glassy As0.46Se0.41Zn0.13 by ML-r2SCAN meta-GGA (remark: a learned potential made the glass) -> zero-frequency dielectric constant 13.3
glassy hafnium zirconium silicon aluminum oxynitride (Zr/(Hf+Zr+Si+Al) = 0.29, Si/(Hf+Zr+Si+Al) = 0.15, Al/(Hf+Zr+Si+Al) = 0.15, N/(N+O) = 0.3) by ML-r2SCAN meta-GGA (remark: a learned potential made the glass) -> zero-frequency dielectric constant 19.2
amorphous Si91In9 oxide by ML-r2SCAN meta-GGA (remark: a learned potential made the glass) -> zero-frequency dielectric constant 4.44
amorphous Ga23Sb18Sn26S33 by ML-r2SCAN meta-GGA (remark: a learned potential made the glass) -> zero-frequency dielectric constant 25.9
glassy Hf0.43Ta0.4Mg0.17O2.03 by ML-r2SCAN meta-GGA (remark: a learned potential made the glass) -> zero-frequency dielectric constant 18.0
glassy Ta0.66W0.34O2.67 by ML-r2SCAN meta-GGA (remark: a learned potential made the glass) -> zero-frequency dielectric constant 16.3
non-crystalline Ta0.54As0.25In0.21 by ML-r2SCAN meta-GGA (remark: a learned potential made the glass) -> zero-frequency dielectric constant 20.3
amorphous Ba56Si36La8 oxide by ML-r2SCAN meta-GGA (remark: a learned potential made the glass) -> zero-frequency dielectric constant 13.3
glassy Hf0.78Zn0.22O1.78 by ML-r2SCAN meta-GGA (remark: a learned potential made the glass) -> zero-frequency dielectric constant 18.6
glassy H0.4Zr0.25N0.2Mo0.15 (2.820 g/cm3) by ML-r2SCAN meta-GGA (remark: a learned potential made the glass) -> zero-frequency dielectric constant 17.4
glassy B0.88Hf0.12O1.56 by ML-r2SCAN meta-GGA (remark: a learned potential made the glass) -> zero-frequency dielectric constant 4.82
glassy Hf0.78Pb0.22O1.78 by ML-r2SCAN meta-GGA (remark: a learned potential made the glass) -> zero-frequency dielectric constant 20.4
amorphous Co48Ti33In13Si6 oxide by ML-r2SCAN meta-GGA (remark: a learned potential made the glass) -> zero-frequency dielectric constant 17.5
glassy silicon boron oxynitride (B/(Si+B) = 0.47, N/(N+O) = 0.37) by ML-r2SCAN meta-GGA (remark: a learned potential made the glass) -> zero-frequency dielectric constant 4.65
amorphous Mg37Se47Si16 by ML-r2SCAN meta-GGA (remark: a learned potential made the glass) -> zero-frequency dielectric constant 10.1
glassy Ge0.42Te0.31S0.27 by ML-r2SCAN meta-GGA (remark: a learned potential made the glass) -> zero-frequency dielectric constant 19.2
amorphous Te72Ni17Rh8La3 oxide by ML-r2SCAN meta-GGA (remark: a learned potential made the glass) -> zero-frequency dielectric constant 19.8
amorphous Ta55La24B21 oxide by ML-r2SCAN meta-GGA (remark: a learned potential made the glass) -> zero-frequency dielectric constant 16.9
glassy silicon-carbon-hydrogen (46 at.% Si, 37 at.% C and 17 at.% H, 2.535 g/cm3) by ML-r2SCAN meta-GGA (remark: a learned potential made the glass) -> zero-frequency dielectric constant 10.9
amorphous Ag7S86Te7 by ML-r2SCAN meta-GGA (remark: a learned potential made the glass) -> zero-frequency dielectric constant 9.2
glassy Nb0.86Ti0.14O2.43 by ML-r2SCAN meta-GGA (remark: a learned potential made the glass) -> zero-frequency dielectric constant 25.3
amorphous Al55Si45 oxide by ML-r2SCAN meta-GGA (remark: a learned potential made the glass) -> zero-frequency dielectric constant 6.00
glassy La0.65Te0.35O1.68 by ML-r2SCAN meta-GGA (remark: a learned potential made the glass) -> zero-frequency dielectric constant 19.8
glassy strontium hafnium oxynitride (Hf/(Sr+Hf) = 0.49, N/(N+O) = 0.48) by ML-r2SCAN meta-GGA (remark: a learned potential made the glass) -> zero-frequency dielectric constant 16.3